Surrogate-model predictions

Crystal  System  Functional  Binding energy (positive if they attract) (Te_O(+6) + W_Hf(+2) → Te_O–W_Hf(+8)) [eV]
ferroelectric orthorhombic HfO2  W_Hf-Te_O  ML-estimated hybrid DFT (HSE06)  -1.34